Estimates for ideal, clean interfaces

At the estimated r2SCAN+rVV10 level, Na(110) on BN(110) (zinc blende structure) (remark: this method failed its lab check) shows an interface separation energy of 1.15 J m-2. According to estimated r2SCAN+rVV10, the Fe3O4(100)/LaNi2(100) interface has a work of separation per unit area of 2.4 J m-2. According to estimated r2SCAN+rVV10, the MoSi2(001)/Sb(0001) interface has a work of separation per unit area of 0.84 J m-2. According to estimated r2SCAN+rVV10, the Pd7Se2(10-1)/Pb(100) interface has a work of separation per unit area of 2.01 J m-2. At the estimated r2SCAN+rVV10 level, Fd-3m LiGa(111) on F-43m BN(111)B (remark: this method failed a lab check: work of separation) shows a work of separation per unit area of 2.13 J m-2. According to estimated r2SCAN+rVV10, the IrSi(010)/cubic ZrO2(111) interface (remark: this method failed a lab check: work of separation) has a work of separation per unit area of 1.71 J m-2. At the estimated r2SCAN+rVV10 level, the Ta2B(001)/Ca(110) interface shows a work of separation per unit area of 2.14 J m-2. At the estimated r2SCAN+rVV10 level, the Cu(100)/CaO(100) interface (remark: this method failed a lab check: work of separation) shows a work of separation per unit area of 0.82 J m-2. At the estimated r2SCAN+rVV10 level, the Y3TaO7(010)/Ca2Ta2O7(100) interface shows a work of separation per unit area of 1.65 J m-2. At the estimated r2SCAN+rVV10 level, the PtSi(100)/FeAl3Si2(001) interface shows a work of separation per unit area of 3.27 J m-2. At the estimated r2SCAN+rVV10 level, Pm-3m TmIn3(111) on P63/mmc WSe2(0001) (remark: this method failed a lab check: work of separation) shows a work of separation per unit area of 0.55 J m-2. At the estimated r2SCAN+rVV10 level, the BaSnO3(110)/CuAlTe2(001) interface shows a work of separation per unit area of 1.53 J m-2. According to estimated r2SCAN+rVV10, Cmcm NiB(110) on Cmcm ZrGe2(010) has a work of separation per unit area of 4.02 J m-2. At the estimated r2SCAN+rVV10 level, the ZrMo2(111)/BaHBr(001) interface (remark: this method failed a lab check: work of separation) shows a work of separation per unit area of 0.84 J m-2. According to estimated r2SCAN+rVV10, Fm-3m PtSn2(111) on Fd-3m Ge(111) (remark: this method failed a lab check: work of separation) has a work of separation per unit area of 1.51 J m-2. At the estimated r2SCAN+rVV10 level, Rh(001) deposited on anti-anatase-type Mo2N(101) (remark: this method has passed no lab check, and failed one on pairs that react) shows an interface separation energy of 4.39 J m-2. According to estimated r2SCAN+rVV10, the Sn(110)/TiB2(10-11) interface has a work of separation per unit area of 1.99 J m-2. At the estimated r2SCAN+rVV10 level, the Yb(111)/BaO2H2(001) interface (remark: this method failed a lab check: work of separation) shows a work of separation per unit area of 0.94 J m-2. According to estimated r2SCAN+rVV10, the BaBr2(001)/Ba2ZnN2(001) interface has a work of separation per unit area of 0.58 J m-2. At the estimated r2SCAN+rVV10 level, P4/nmm TaMoN(001) on P63/mmc LiO(10-12) (remark: this method failed a lab check: work of separation) shows a work of separation per unit area of 4.5 J m-2. At the estimated r2SCAN+rVV10 level, the Au(100)/ScGe(111) interface shows a work of separation per unit area of 2.33 J m-2. According to estimated r2SCAN+rVV10, Ce(001) deposited on ζ-Fe2N-type Mo2C(110) (remark: this method has passed no lab check, and failed one on pairs that react) has an interface separation energy of 3.95 J m-2. At the estimated r2SCAN+rVV10 level, CuAu(101) deposited on B-terminated aluminium diboride-type MgB2(0001) (remark: this method has passed no lab check, and failed one on pairs that react) shows an interface separation energy of 3.16 J m-2. According to estimated r2SCAN+rVV10, the ScAlO3(110)/ZnGeO3(0001) interface has a work of separation per unit area of 1.59 J m-2.